Machine-learning estimates, not calculations

* bixbyite In2O3, Na_In-H_i complex: surrogate HSE06 defect-pair binding energy for Na_In(0) + H_i(+1) → Na_In–H_i(+1) 0.81 eV
* hexagonal BN, nearest-neighbor pair of the N vacancy and a Mg_B substitution: estimated HSE06 complex binding energy, Mg_B(0) + v_N(+1) → Mg_B–v_N(+1) 3.79 eV
* diamond cubic Si, single F interstitial paired with the Ni_i defect at nearest-neighbour distance: ML-HSE06 association energy for F_i(-1) + Ni_i(0) → F_i–Ni_i(-1) 0.36 eV
* wurtzite BeO, V_O defect adjacent to the Ta_Be substitutional defect: ML-predicted HSE06 stabilization energy of the pair in Ta_Be(-2) + v_O(0) → Ta_Be–v_O(-2) 4.79 eV
* polar orthorhombic HfO2, first-neighbour pair formed by Li substituting for Hf and an empty O lattice site: estimated HSE06 binding energy (Fermi level at mid-gap) 2.41 eV
* 4H-SiC (P63mc), vanadium (V, which isn't a vacancy) on Si's site next to interstitial Cu: surrogate HSE06 pairing energy (neutral defects, energy released on pairing) 2.05 eV
* wurtzite AlN, La on the Al sublattice directly beside La occupying one Al site: estimated HSE06 (remark: shallow levels aren't counted) +1/0 level relative to the VBM 0.68 eV
* SnO2, N_i^+2, rutile: ML-predicted HSE06 energy barrier for diffusion (excluding formation) 1.19 eV